Values estimated by a neural network for known or invented materials

In$_{0.375}$Al$_{0.625}$As/GaAs$_{0.6875}$Sb$_{0.3125}$ (substrate: InP(110)) by ML-HSE06 + SOC (remark: this method failed a lab check) → valence band lineup (In$_{0.375}$Al$_{0.625}$As measured from GaAs$_{0.6875}$Sb$_{0.3125}$) -0.64 eV
In0.75Ga0.25Sb/In0.125Al0.875Sb on In0.875Ga0.125Sb(001) by ML-HSE06 + SOC (remark: this method failed a lab check) → valence band lineup (In$_{0.75}$Ga$_{0.25}$Sb measured from In$_{0.125}$Al$_{0.875}$Sb) 0.23 eV
AlSb/In$_{0.8125}$Al$_{0.1875}$As (substrate: GaSb(001)) by ML-HSE06 + SOC (remark: this method failed a lab check) → valence band lineup (AlSb measured from In$_{0.8125}$Al$_{0.1875}$As) 0.24 eV
In$_{0.875}$Ga$_{0.125}$As/In$_{0.875}$Ga$_{0.125}$As$_{0.3125}$P$_{0.6875}$ (substrate: InP(001)) by ML-HSE06 + SOC (remark: this method failed a lab check) → valence band lineup (In$_{0.875}$Ga$_{0.125}$As measured from In$_{0.875}$Ga$_{0.125}$As$_{0.3125}$P$_{0.6875}$) 0.37 eV
In$_{0.1875}$Al$_{0.8125}$As/GaAs (substrate: AlAs$_{0.5}$P$_{0.5}$(001)) by ML-HSE06 + SOC (remark: this method failed a lab check) → valence band lineup (In$_{0.1875}$Al$_{0.8125}$As measured from GaAs) -0.39 eV
Si$_{0.1875}$Ge$_{0.8125}$/In$_{0.8125}$Ga$_{0.1875}$As$_{0.75}$P$_{0.25}$ (substrate: Ge(110)) by ML-HSE06 + SOC (remark: this method failed a lab check) → valence band lineup (Si$_{0.1875}$Ge$_{0.8125}$ measured from In$_{0.8125}$Ga$_{0.1875}$As$_{0.75}$P$_{0.25}$) 0.22 eV
ZnSe$_{0.9375}$Te$_{0.0625}$/Hg$_{0.0625}$Zn$_{0.9375}$Se$_{0.875}$Te$_{0.125}$ (substrate: Zn$_{0.1875}$Cd$_{0.8125}$Se(001)) by ML-HSE06 + SOC (remark: this method failed a lab check) → valence band lineup (ZnSe$_{0.9375}$Te$_{0.0625}$ measured from Hg$_{0.0625}$Zn$_{0.9375}$Se$_{0.875}$Te$_{0.125}$) -0.08 eV
Zn0.5Cd0.5Se/In0.5Al0.5As on GaSb(001) by ML-HSE06 + SOC (remark: this method failed a lab check) → valence band lineup (Zn$_{0.5}$Cd$_{0.5}$Se measured from In$_{0.5}$Al$_{0.5}$As) -0.58 eV
InAs/In$_{0.6875}$Ga$_{0.3125}$As$_{0.75}$Sb$_{0.25}$ (substrate: InP(001)) by ML-HSE06 + SOC (remark: this method failed a lab check) → valence band lineup (InAs measured from In$_{0.6875}$Ga$_{0.3125}$As$_{0.75}$Sb$_{0.25}$) -0.25 eV
Zn$_{0.3125}$Cd$_{0.6875}$Se/In$_{0.1875}$Al$_{0.8125}$As$_{0.5}$Sb$_{0.5}$ (substrate: InP(001)) by ML-HSE06 + SOC (remark: this method failed a lab check) → valence band lineup (Zn$_{0.3125}$Cd$_{0.6875}$Se measured from In$_{0.1875}$Al$_{0.8125}$As$_{0.5}$Sb$_{0.5}$) -1.01 eV
InAs/MgSe (substrate: AlP$_{0.75}$Sb$_{0.25}$(001)) by ML-HSE06 + SOC (remark: this method failed a lab check) → valence band lineup (InAs measured from MgSe) 2.00 eV
Al$_{0.375}$Ga$_{0.625}$N/Al$_{0.875}$Ga$_{0.125}$P (substrate: GaN(10$\bar{1}$0)) by ML-HSE06 + SOC (remark: this method failed a lab check) → valence band lineup (Al$_{0.375}$Ga$_{0.625}$N measured from Al$_{0.875}$Ga$_{0.125}$P) -0.49 eV
AlAs0.6875P0.3125/GaAs0.1875P0.8125 on Zn0.5625Mg0.4375S(001) by ML-HSE06 + SOC (remark: this method failed a lab check) → valence band lineup (AlAs$_{0.6875}$P$_{0.3125}$ measured from GaAs$_{0.1875}$P$_{0.8125}$) -0.28 eV
In$_{0.8125}$Ga$_{0.1875}$As/MgSe$_{0.8125}$Te$_{0.1875}$ (substrate: Zn$_{0.125}$Cd$_{0.875}$Se(001)) by ML-HSE06 + SOC (remark: this method failed a lab check) → valence band lineup (In$_{0.8125}$Ga$_{0.1875}$As measured from MgSe$_{0.8125}$Te$_{0.1875}$) 1.29 eV
GaP/Mg0.25Cd0.0625Zn0.6875O on GaN(0001) by ML-HSE06 + SOC (remark: this method failed a lab check) → valence band lineup (GaP measured from Mg$_{0.25}$Cd$_{0.0625}$Zn$_{0.6875}$O) 0.79 eV
CdSe/In$_{0.5}$Al$_{0.5}$P (substrate: In$_{0.125}$Ga$_{0.875}$As(001)) by ML-HSE06 + SOC (remark: this method failed a lab check) → valence band lineup (CdSe measured from In$_{0.5}$Al$_{0.5}$P) 0.06 eV
In0.625Al0.375As0.8125Sb0.1875/AlAs0.25P0.75 on In0.375Al0.625As(001) by ML-HSE06 + SOC (remark: this method failed a lab check) → valence band lineup (In$_{0.625}$Al$_{0.375}$As$_{0.8125}$Sb$_{0.1875}$ measured from AlAs$_{0.25}$P$_{0.75}$) 0.79 eV
In$_{0.1875}$Al$_{0.8125}$N/Al$_{0.4375}$Ga$_{0.5625}$N (substrate: GaN(0001)) by ML-HSE06 + SOC (remark: this method failed a lab check) → valence band lineup (In$_{0.1875}$Al$_{0.8125}$N measured from Al$_{0.4375}$Ga$_{0.5625}$N) -0.03 eV
Al$_{0.8125}$Ga$_{0.1875}$As$_{0.625}$Sb$_{0.375}$/MgS$_{0.3125}$Te$_{0.6875}$ (substrate: InP(001)) by ML-HSE06 + SOC (remark: this method failed a lab check) → valence band lineup (Al$_{0.8125}$Ga$_{0.1875}$As$_{0.625}$Sb$_{0.375}$ measured from MgS$_{0.3125}$Te$_{0.6875}$) 0.83 eV
In$_{0.6875}$Ga$_{0.3125}$As/In$_{0.125}$Al$_{0.875}$As$_{0.25}$P$_{0.75}$ (substrate: In$_{0.1875}$Ga$_{0.8125}$As(001)) by ML-HSE06 + SOC (remark: this method failed a lab check) → valence band lineup (In$_{0.6875}$Ga$_{0.3125}$As measured from In$_{0.125}$Al$_{0.875}$As$_{0.25}$P$_{0.75}$) 0.82 eV
In$_{0.25}$Ga$_{0.75}$As/In$_{0.25}$Al$_{0.75}$As$_{0.875}$Sb$_{0.125}$ (substrate: GaAs(001)) by ML-HSE06 + SOC (remark: this method failed a lab check) → valence band lineup (In$_{0.25}$Ga$_{0.75}$As measured from In$_{0.25}$Al$_{0.75}$As$_{0.875}$Sb$_{0.125}$) 0.15 eV
In$_{0.5625}$Ga$_{0.4375}$As$_{0.875}$P$_{0.125}$/AlAs (substrate: GaAs(110)) by ML-HSE06 + SOC (remark: this method failed a lab check) → valence band lineup (In$_{0.5625}$Ga$_{0.4375}$As$_{0.875}$P$_{0.125}$ measured from AlAs) 0.74 eV
Si0.1875Ge0.8125/Si0.25Ge0.75 on Si(001) by ML-HSE06 + SOC (remark: this method failed a lab check) → valence band lineup (Si$_{0.1875}$Ge$_{0.8125}$ measured from Si$_{0.25}$Ge$_{0.75}$) 0.07 eV
In$_{0.375}$Ga$_{0.625}$As/Cd$_{0.875}$Mg$_{0.125}$Se$_{0.25}$Te$_{0.75}$ (substrate: In$_{0.9375}$Ga$_{0.0625}$Sb(001)) by ML-HSE06 + SOC (remark: this method failed a lab check) → valence band lineup (In$_{0.375}$Ga$_{0.625}$As measured from Cd$_{0.875}$Mg$_{0.125}$Se$_{0.25}$Te$_{0.75}$) 0.67 eV
In$_{0.9375}$Ga$_{0.0625}$As/Al$_{0.3125}$Ga$_{0.6875}$As$_{0.25}$P$_{0.75}$ (substrate: In$_{0.5625}$Al$_{0.4375}$As(001)) by ML-HSE06 + SOC (remark: this method failed a lab check) → valence band lineup (In$_{0.9375}$Ga$_{0.0625}$As measured from Al$_{0.3125}$Ga$_{0.6875}$As$_{0.25}$P$_{0.75}$) 0.24 eV
In$_{0.1875}$Al$_{0.8125}$N/In$_{0.1875}$Al$_{0.125}$Ga$_{0.6875}$N (substrate: In$_{0.125}$Ga$_{0.875}$N(0001)) by ML-HSE06 + SOC (remark: this method failed a lab check) → valence band lineup (In$_{0.1875}$Al$_{0.8125}$N measured from In$_{0.1875}$Al$_{0.125}$Ga$_{0.6875}$N) -0.36 eV
Si$_{0.09375}$Ge$_{0.90625}$/Hg$_{0.25}$Zn$_{0.5}$Cd$_{0.25}$S (substrate: Ge(001)) by ML-HSE06 + SOC (remark: this method failed a lab check) → valence band lineup (Si$_{0.09375}$Ge$_{0.90625}$ measured from Hg$_{0.25}$Zn$_{0.5}$Cd$_{0.25}$S) 1.63 eV
In$_{0.25}$Ga$_{0.75}$As/ZnS$_{0.625}$Te$_{0.375}$ (substrate: GaAs(001)) by ML-HSE06 + SOC (remark: this method failed a lab check) → valence band lineup (In$_{0.25}$Ga$_{0.75}$As measured from ZnS$_{0.625}$Te$_{0.375}$) 0.55 eV
In0.5625Ga0.4375As/AlAs on In0.375Ga0.625As(001) by ML-HSE06 + SOC (remark: this method failed a lab check) → valence band lineup (In$_{0.5625}$Ga$_{0.4375}$As measured from AlAs) 0.51 eV
Al$_{0.1875}$Ga$_{0.8125}$Sb/InAs (substrate: In$_{0.125}$Al$_{0.875}$Sb(001)) by ML-HSE06 + SOC (remark: this method failed a lab check) → valence band lineup (Al$_{0.1875}$Ga$_{0.8125}$Sb measured from InAs) 0.43 eV
In0.875Al0.125As0.1875P0.8125/AlAs0.125Sb0.875 on GaP(001) by ML-HSE06 + SOC (remark: this method failed a lab check) → valence band lineup (In$_{0.875}$Al$_{0.125}$As$_{0.1875}$P$_{0.8125}$ measured from AlAs$_{0.125}$Sb$_{0.875}$) -0.90 eV
Si$_{0.09375}$Ge$_{0.90625}$/Sn (substrate: Si(001)) by ML-HSE06 + SOC (remark: this method failed a lab check) → valence band lineup (Si$_{0.09375}$Ge$_{0.90625}$ measured from Sn) -0.17 eV